SbAsC4Br6 in C2/m; ML-r2SCAN+rVV10; m_h*: 1.23 m_e
K4Be3O5 in C2/c; ML-r²SCAN; m_h*: 11.2 m_e
Fr3EuF7 in Cm; ML-r²SCAN; m_h*: 9.4 m_e
Ag3TaTe2Se2 in Cmm2; ML-r2SCAN+rVV10; m_h*: 0.56 m_e
La2BiRhO6 in R3; ML-r²SCAN; m_h*: 3.8 m_e
NiTeSe3·6H2O in R3; ML-r2SCAN+U+rVV10; m_h*: 4.8 m_e
Sr2MgSe3 in Immm; ML-r²SCAN; m_h*: 0.80 m_e
ZnGa2GeAs4 in I-42m; ML-r2SCAN+rVV10; m_h*: 0.35 m_e